ML estimates for real and hypothetical materials:

With ML-r²SCAN+rVV10, we obtain for orthorhombic Ba2MnHfTe5 in No. 36 an electron effective mass of 0.5 m_e.

Calculations on triclinic Lu2Mg5CdO9 in No. 2 with ML-DFT (r2SCAN) yield a static dielectric constant of 16.

With ML-DFT (r2SCAN), we obtain for amorphous Si80Sr20 oxide (remark: a learned potential made the glass) a formation energy of -3.0 eV/atom.

With ML-DFT (r2SCAN), we obtain for amorphous Mg49Cr20B31 (remark: a learned potential made the glass) a density of 2.8 g/cm³.

Calculations on tetragonal RbAgMg2F6 in No. 123 with ML-DFT (r2SCAN) (remark: without LO-TO splitting) yield a highest zone-center phonon of 509 cm-1.

With ML-r²SCAN+rVV10, we obtain for the tetragonal ordered PbSe0.75S0.25 (210) surface in No. 123 a surface energy of 0.4 J/m2.

Calculations on amorphous Zr64Sr36 oxide with ML-DFT (r2SCAN) (remark: a learned potential made the glass) yield a static dielectric constant of 19.

With ML-r²SCAN+rVV10 with HSE06 band edges, we obtain for the Al(001)–ZnO(10−10) interface an electron barrier of -0.4 eV.

With ML-DFT (r2SCAN), we obtain for the (10-1) surface of Ba16SnSi7O32 in P1 a surface energy of 0.8 J/m2.

With an ML model of a dielectric-dependent hybrid + spin-orbit coupling, we obtain for β-Al0.75In0.5Ga0.75O3/β-Al1.5Ga0.5O3 on β-Al1.25Ga0.75O3(010) (remark: this method failed a lab check) an electron barrier from the first layer into the second of 1.8 eV.

With ML-r²SCAN+rVV10, we obtain for Zn7InP6Cl5 in P-1 a hole mass of 0.8 m_e.

With ML-DFT (r2SCAN), we obtain for the interchange of one Mo atom and one B atom in monoclinic Ti14B23Mo6C7 in No. 10 (charge: 0) an energy to exchange two nearby atoms of 5.0 eV.